Surrogate-model predictions

ML-predicted HSE gives the N–La complex (N(i)–La(Hf)) in monoclinic hafnium oxide a binding energy of the complex (energy released on pairing) for (La(Hf)-N(i))⁺¹ from La(Hf)⁻¹ + N(i)⁺² of 0.92 eV.

estimated HSE gives Re on C's site next to a vacancy of Si in 4H-SiC [P63mc] a binding energy of the complex (energy released on pairing) for E_F at the VBM of 3.89 eV.

ML-predicted HSE predicts that the Li–Hf complex (Li(Al)–Hf(Al)) in theta-alumina [C2/m] has a binding energy of the complex (energy released on pairing) for (Hf(Al)-Li(Al))⁰ from Hf(Al)⁺¹ + Li(Al)⁻¹ of 0.82 eV.

ML-predicted HSE predicts that the Ba–As complex (Ba(Al)–As(N)) in wurtzite aluminum nitride [P63mc] has a binding energy of the complex (energy released on pairing) for E_F at the CBM of 0.01 eV.

ML-predicted HSE predicts that the Zn–Li complex (Zn(Hf)–Li(Zr)) in monoclinic HZO [Pc] (ordered mixed crystal) has a binding energy of the complex (energy released on pairing) for (Li(Zr)-Zn(Hf))⁻⁵ from Li(Zr)⁻³ + Zn(Hf)⁻² of -0.64 eV.